# A fitted model's guesses for materials that may not exist

With ML-r2SCAN+rVV10, we obtain for BiInO (C2/m, no. 12) an elastic constant (C66) of 15.9 GPa.